# Neural-network predictions for materials that may not exist (not calculations)

Calculations on CuAl4 in Cm with ML-DFT-r2SCAN yield a highest plasma frequency of 8.1 eV.

Calculations on Gd6NiN4 in P-6m2 with ML-DFT-r2SCAN yield a highest plasma frequency of 2.7 eV.

Calculations on AlAg2 in P4/nmm with ML-DFT-r2SCAN yield a highest plasma frequency of 7.6 eV.

With ML-DFT-r2SCAN, we obtain for Sc2ZnGe2 in P4/mbm a highest plasma frequency of 3.2 eV.

Calculations on SrCa2FeCo in P4/mmm with ML-DFT-r2SCAN yield a highest plasma frequency of 2.3 eV.

With ML-DFT-r2SCAN, we obtain for Nb3Ru4Zn in I4/mmm a highest plasma frequency of 3.5 eV.

With ML-DFT-r2SCAN, we obtain for V4AlC2 in Cmcm a highest plasma frequency of 3.7 eV.

Calculations on CrPt6Ga in P4/mmm with ML-DFT-r2SCAN yield a highest plasma frequency of 4.6 eV.

With ML-DFT-r2SCAN, we obtain for Si4MnIr5 in P4/mmm a highest plasma frequency of 5.1 eV.

With ML-DFT-r2SCAN, we obtain for Sc4NiZn2Al in R-3m a highest plasma frequency of 3.8 eV.

With ML-DFT-r2SCAN, we obtain for Sc4Te2AgIn in R-3m a highest plasma frequency of 2.9 eV.

Calculations on Ti3CTe3 in P21/m with ML-DFT-r2SCAN yield a highest plasma frequency of 3.1 eV.

With ML-DFT-r2SCAN, we obtain for BaTi3As2 in C2/m a highest plasma frequency of 2.4 eV.

Calculations on PdPt2B in Imma with ML-DFT-r2SCAN yield a highest plasma frequency of 5.5 eV.

Calculations on NiPt3Se8 in C2/m with ML-r2SCAN+rVV10 yield a highest plasma frequency of 2.3 eV.

With ML-DFT-r2SCAN, we obtain for Ba2Zn2In in C2/m a highest plasma frequency of 2.7 eV.

With ML-DFT-r2SCAN, we obtain for Mg2Pd9Pt in P4/mmm a highest plasma frequency of 4.4 eV.

With ML-DFT-r2SCAN, we obtain for Au10Al3Ge3 in P-62m a highest plasma frequency of 5.3 eV.

With ML-DFT-r2SCAN, we obtain for BaCo6Al6 in Immm a highest plasma frequency of 4.2 eV.

With ML-DFT-r2SCAN, we obtain for Ti2FeP in P21/m a highest plasma frequency of 2.8 eV.

With ML-DFT-r2SCAN, we obtain for Mg6Sc3As8Rh17 in Pmna a highest plasma frequency of 3.4 eV.

Calculations on Mg14GaBi in R3m with ML-DFT-r2SCAN yield a highest plasma frequency of 5.2 eV.

With ML-DFT-r2SCAN, we obtain for AlTa6Ge in P4mm a highest plasma frequency of 3.8 eV.

With ML-DFT-r2SCAN, we obtain for La3YIn8 in R3m a highest plasma frequency of 3.0 eV.